{"compound": "Pna21 BiInO3(010) on R-3m Sr2NBr(10-14)", "method": "ML-r²SCAN+rVV10 with HSE06 band edges", "VBO (film relative to the substrate) [eV]": -1.51}
{"compound": "amorphous Si73B25Sr2 oxide", "method": "ML-r²SCAN with HSE06's shift", "remark": "a learned potential made the glass; this method failed a lab check", "estimated Tauc gap [eV]": 7.93}
{"compound": "amorphous Ge50S31Sb12Se7", "method": "ML-r²SCAN+rVV10", "remark": "a learned potential made the glass", "energy of formation from the elements [eV per atom]": -0.06}
{"compound": "amorphous SiO2–Al2O3–P2O5 (75.8 mol% SiO2, 21.7 mol% Al2O3, 2.5 mol% P2O5)", "method": "ML-r²SCAN+rVV10", "remark": "a learned potential made the glass", "density [g/cm3]": 2.40}
{"compound": "NpSb4O10", "space_group": "I4/m, no. 87", "method": "ML-HSE06", "estimated band-gap energy [eV]": 2.06}
{"compound": "Na3LiV4F24", "space_group": "Pnma, no. 62", "method": "ML-HSE06", "electronic part of the relative permittivity (εel)": 2.20}
{"compound": "Mg2GeGa", "space_group": "P21/m, no. 11", "method": "ML-r2SCAN", "shear modulus [GPa]": 30.5}
{"compound": "Cu3SiO5(110)", "space_group": "Pc, no. 7", "method": "ML-r²SCAN+U+rVV10", "ionization potential (IP) [eV]": 6.42}
{"compound": "NbRh on N-terminated diamond(110)", "method": "ML-r²SCAN with HSE06 band edges", "remark": "this method failed a lab check", "ΦBn [eV]": 2.60}
{"compound": "amorphous Co79Ta12Si9", "method": "ML-r2SCAN", "remark": "a learned potential made the glass; the modulus is about 15% above a fully relaxed glass's", "Young modulus [GPa]": 170}
{"compound": "LaZnAl11O19", "space_group": "P63mc, no. 186", "system": "Al-on-La antisite", "method": "ML-HSE06", "remark": "further charges may be stable", "(0/1-) acceptor level above the valence band [eV]": 5.53}
{"compound": "Ca2Rh2Al", "space_group": "P-1, no. 2", "method": "ML-r2SCAN", "intraband plasma frequency [eV]": 3.17}
{"compound": "Mo4ZnCoC2", "space_group": "P-6m2, no. 187", "method": "ML-r2SCAN", "intraband plasma frequency [eV]": 3.16}
{"compound": "Sr3RuZn6", "space_group": "P1", "method": "ML-r2SCAN", "shear modulus [GPa]": 16.9}
{"compound": "CaWO4(001) (scheelite type) covered by Tl(0001)", "method": "ML-r²SCAN+rVV10", "remark": "this method failed a lab check", "W_sep [J/m2]": 0.33}
{"compound": "1L α-In2Se3 (octahedral In down) supported on TiS2", "method": "ML-r²SCAN+rVV10 with HSE06 band edges", "remark": "this method failed a lab check", "ΦBn [eV]": 0.47}
{"compound": "CuHgP2O7", "space_group": "C2, no. 5", "method": "ML-r²SCAN and HSE06", "electronic part of the relative permittivity (εel)": 3.21}
{"compound": "Hf2ClN", "space_group": "P63/mmc, no. 194", "method": "ML-r2SCAN", "intrinsic resistivity at 300 K [μΩ cm]": 44.9}
{"compound": "CaF2(110) (fluorite type) covered by Mo(110)", "method": "ML-r²SCAN+rVV10", "remark": "this method failed a lab check", "W_sep [J/m2]": 0.65}
{"compound": "Si(111) (Fd-3m)/InGa3N4(010) (Cm) [wurtzite (11-20)] stack", "method": "ML-r²SCAN+rVV10", "remark": "this method failed a lab check", "W_sep [J/m2]": 2.56}
{"compound": "ScVO2(SeO3)2", "space_group": "P21/c, no. 14", "system": "Cl-for-O substitution", "method": "ML-r²SCAN with HSE06 band edges", "remark": "further charges may be stable", "(1+/0) donor level above the valence band [eV]": 2.05}
{"compound": "Hf6WZn5", "space_group": "Cmmm, no. 65", "method": "ML-r2SCAN", "estimated band-gap energy [eV]": 0.00}
{"compound": "CoIn3/GaN(10-10)", "method": "ML-r²SCAN with HSE06 band edges", "remark": "this method failed a lab check", "ΦBn [eV]": 1.14}
{"compound": "MnAg3(102)", "space_group": "P4/mmm, no. 123", "method": "ML-r2SCAN", "work function [eV]": 4.24}
{"compound": "Y3VGa5CoAu", "space_group": "P3m1", "method": "ML-r2SCAN", "intraband plasma frequency [eV]": 1.93}
{"compound": "Cu(111) on HfGeO4(112) (scheelite structure)", "method": "ML-r²SCAN+rVV10 with HSE06 band edges", "ΦBn [eV]": 2.96}
{"compound": "Ca2Mg3AlSn4", "space_group": "P-4m2, no. 115", "method": "ML-r2SCAN", "estimated band-gap energy [eV]": 0.00}
{"compound": "Pt2Si(112) (ThH2 type) covered by Ni(001)", "method": "ML-r²SCAN+rVV10", "remark": "this method failed a lab check", "W_sep [J/m2]": 3.83}
{"compound": "bilayer TiNBr", "method": "ML-r²SCAN+rVV10", "remark": "this method failed a lab check", "work of separation W_sep [J/m2]": 0.245}
{"compound": "ZnP2(001) (P43212)/CaSnO3(010) (Pnma) stack", "method": "ML-r²SCAN+rVV10", "remark": "this method failed a lab check", "W_sep [J/m2]": 1.30}
{"compound": "WP2Se7", "space_group": "P1", "system": "(111) surface", "method": "ML-r²SCAN+rVV10", "surface energy per unit area [J/m2]": 0.24}
{"compound": "face-centered cubic gold", "system": "As at infinite dilution", "method": "ML-r2SCAN", "E_sol relative to the pure solute element [eV]": 0.94}